crystal & space group & functional & max. plasma freq. [eV] \\
\hline
orthorhombic YRu2As3 & Cmcm & ML-r²SCAN & 3.7 \\
NbIn4Ir6S5 & C2/m & ML-r²SCAN & 2.3 \\